Q: What does ML-r2SCAN+rVV10 give for a (221) slab of tetragonal Rb$_2$TeCl$_4$ [P4/mmm, no. 123]?
A: The ionization potential is 5.20 eV.

Q: What does ML-r2SCAN meta-GGA give for the (110) surface of NaAl2TaN4 [Pmn21]?
A: The ionization potential is 4.55 eV.

Task: estimate the ML-r2SCAN+rVV10 result for the (010) surface of Na3InSb2 [Ibam].
Answer: ionization potential 3.33 eV

Task: estimate the ML-r2SCAN+U result for a (010) slab of monoclinic TiBeLiF$_7$ [Cm, no. 8].
Answer: ionization potential 10.06 eV

Q: What does ML-r2SCAN meta-GGA give for a (110) slab of monoclinic WZnO$_4$ [C2/m, no. 12]?
A: The ionization potential is 7.32 eV.

Task: estimate the ML-r2SCAN meta-GGA result for a (001) slab of monoclinic Sn$_2$Gd$_3$LaSe$_8$ [P2/m, no. 10].
Answer: ionization potential 5.24 eV

Task: estimate the ML-r2SCAN meta-GGA result for the (010) surface of LaGaWO6 [P2/c].
Answer: ionization potential 7.04 eV

Q: What does ML-r2SCAN meta-GGA give for the (011) surface of Ge(SeO3)2 [P21/c]?
A: The ionization potential is 7.33 eV.

Q: What does ML-r2SCAN meta-GGA give for the (111) surface of K2SnF6 [Fm-3m]?
A: The ionization potential is 8.80 eV.

Task: estimate the ML-r2SCAN meta-GGA result for a (20$\bar{1}$) slab of monoclinic WLi$_3$N$_3$ [C2/m, no. 12].
Answer: ionization potential 4.33 eV

Task: estimate the ML-r2SCAN meta-GGA result for a (001) slab of tetragonal GaSr$_2$O$_3$Cl [P4/nmm, no. 129].
Answer: ionization potential 6.37 eV

Q: What does ML-r2SCAN meta-GGA give for a (021) slab of monoclinic C$_{13}$H$_9$BrN$_4$ [Cc, no. 9]?
A: The ionization potential is 5.58 eV.

Q: What does ML-r2SCAN+rVV10 give for the (112) surface of Na2Se·5H2O [Cmcm]?
A: The ionization potential is 4.68 eV.

Task: estimate the ML-r2SCAN meta-GGA result for a (10$\bar{1}$0) slab of hexagonal WCu$_6$SiS$_8$ [P6$_3$mc, no. 186].
Answer: ionization potential 4.99 eV

Task: estimate the ML-r2SCAN meta-GGA result for the (131) surface of Cu3(AsO4)2 [Cmce].
Answer: ionization potential 6.87 eV

Task: estimate the ML-r2SCAN+rVV10 result for a (211) slab of cubic Sn$_2$Pb$_2$RbCs$_3$ [P23, no. 195].
Answer: ionization potential 2.22 eV